ML-r2SCAN meta-GGA gives the a-HfSiO$_{4}$/crystalline Mo interface, with 4.5 interfacial O atoms per nm² (remark: a learned potential made the glass) an unrelaxed interfacial separation energy per unit area of 1.33 J/m2.

ML-r²SCAN with HSE06 band edges gives F on O's site in BaNbSbO6 (P-31c) (remark: further charges may be stable) a transition level ε(0/+1) measured from the VBM of 3.51 eV.

an ML model of a dielectric-dependent hybrid+SOC predicts that the BaHf$_{0.5}$Ti$_{0.5}$O$_{3}$/KTaO$_{3}$ interface, strained to SrTiO$_{3}$ (001) (remark: this method failed a lab check) has a band offset VBM(BaHf$_{0.5}$Ti$_{0.5}$O$_{3}$) − VBM(KTaO$_{3}$) of 0.21 eV.

ML-r2SCAN meta-GGA gives InPtRhZr (I4$_{1}$md, No. 109) a formation energy of -0.87 eV per atom.

ML-r²SCAN+rVV10 with HSE06 band edges predicts that the single-layer Bi$_{2}$Se$_{3}$/Ga (010) interface (remark: this method failed a lab check) has an n-type Schottky barrier height of -0.79 eV.

ML-r²SCAN+rVV10 predicts that Fr$_{2}$Po$_{2}$Se (Immm, No. 71) has a conduction-band effective mass of 0.28 m₀.

ML-r²SCAN+rVV10 predicts that As$_{4}$CdGa$_{4}$S (R3m, No. 160) (remark: without LO-TO splitting) has a highest phonon wavenumber at q = 0 (without LO–TO splitting) of 337 cm^-1.

ML-HSE06 hybrid DFT gives Be$_{2}$Nb$_{2}$O$_{7}$ (P$\bar{1}$, No. 2) an estimated E$_{g}$ of 4.59 eV.

ML-HSE06+SOC gives AlAs0.125P0.875/In0.25Al0.75As on GaAs(001) (remark: this method failed a lab check) a band offset CBM(In$_{0.25}$Al$_{0.75}$As) − CBM(AlAs$_{0.125}$P$_{0.875}$) of 0.47 eV.

ML-DD-RSH-CAM predicts that interstitial H in In2O(PO4) (P-1) (remark: further charges may be stable) has a transition level ε(0/+1) measured from the VBM of 3.93 eV.

ML-r²SCAN+rVV10 gives amorphous Pb73Si14Al13 oxide (remark: a learned potential made the glass) an elastic modulus of 37.0 GPa.

ML-r2SCAN meta-GGA predicts that Zn$_{0.59}$B$_{0.37}$Si$_{0.04}$O$_{1.22}$ glass (remark: a learned potential made the glass) has a static dielectric constant ε$_{0}$ of 8.9.

ML-r2SCAN meta-GGA predicts that InN$_{2}$Sc$_{2}$ (R$\bar{3}$m, No. 166) has a bulk modulus B$_{0}$ of 125 GPa.

ML-r2SCAN meta-GGA predicts that Cu$_{2}$Ge$_{4}$HfY$_{2}$ (P$\bar{4}$3m, No. 215) has a bulk modulus B$_{0}$ of 101 GPa.

ML-r²SCAN+rVV10 predicts that the (112) Pt$_{3}$Sc surface (I4/mmm, No. 139) has an E$_{vac}$ − E$_{F}$ of 4.83 eV.

ML-PBE0 gives alpha-gallium fluoride a formation energy of -2.80 eV per atom.

ML-r²SCAN+rVV10 predicts that the single-layer GaSe/Cd (0001) interface has an unrelaxed separation energy per unit area of 0.34 J/m2.

ML-r2SCAN meta-GGA predicts that a neutral nitrogen vacancy in ordered Ti$_{0.5}$Zr$_{0.5}$N (Pmma, No. 51) (N-rich) has a formation energy of 3.09 eV.

ML-DFT-LDA predicts that the (001) GeMoRh surface (Pnma, No. 62) has an E$_{vac}$ − E$_{F}$ of 4.73 eV.

ML-r2SCAN meta-GGA predicts that the a-Al$_{2}$O$_{3}$/crystalline C interface, with 2 interfacial O atoms per nm² (remark: a learned potential made the glass) has an unrelaxed interfacial separation energy per unit area of 2.63 J/m2.

ML-HSE06 hybrid DFT gives Ga$_{2}$H$_{12}$InLi$_{3}$ (Pnma, No. 62) an optical dielectric constant of 3.21.

ML-r²SCAN+D3 gives amorphous As37Ga9Te45Se9 (remark: a learned potential made the glass) a per-atom formation energy of 0.00 eV per atom.

ML-r²SCAN with HSE06's shift gives Hf$_{0.78}$Si$_{0.14}$Sr$_{0.08}$O$_{1.92}$ glass (remark: a learned potential made the glass; this method failed a lab check) an estimated Tauc gap energy E$_{T}$ of 5.63 eV.

ML-r2SCAN meta-GGA gives O$_{7}$SbSc$_{3}$ (Cmcm, No. 63) an estimated E$_{g}$ of 3.86 eV.